Neither calculated nor measured, every value below is a machine-learned model's estimate of what the named method would find. Some random noise has been added.

The entry for the Bi(0001)/rhombohedral oxyfluoride-type YOF(0001) interface with an amount of H equivalent to 3/4 ML (remark: this method failed a lab check: a work of adhesion's change between two substrates) records the ML-r2SCAN+rVV10 work of separation after relaxation as 0.3 J/m2.
According to ML-r2SCAN, the energy of segregation (dopant at the optimal interface site minus dopant in the semiconductor) for one H atom in an interstitial position sitting between the Cd film and the Si(111) surface (remark: an idealized interface) equals -0.9 eV.
We consider interstitial Zn at an interface site in the CaGe/Si(110) stack (remark: an idealized interface), for which the ML-r2SCAN best-site segregation energy is -2.3 eV.
In the case of interstitial S in the interfacial region of Yb3Si5/Ge(001) (remark: an idealized interface), the best-site segregation energy from ML-r2SCAN is -2.22 eV.
Within the ML-r2SCAN approximation, the segregation energy (best interface site versus semiconductor bulk, negative values favour pile-up) for substitutional Se on the Ge site at the interface of YSb on Ge(001) (remark: an idealized interface) takes the value about -3.4 eV.
For interstitial Mo placed at the Pt5Ga3-on-Ge(001) interface (remark: an idealized interface), we find the ML-r2SCAN segregation energy (final minus initial energy as the dopant leaves the semiconductor interior for the best interface site) to be about -2.0 eV.
Turning to Ni occupying one Ge site immediately neighbouring Nb substituting for Ge in SiGe (F-43m), the ML-HSE06 neutral complex binding energy amounts to 1.90 eV.
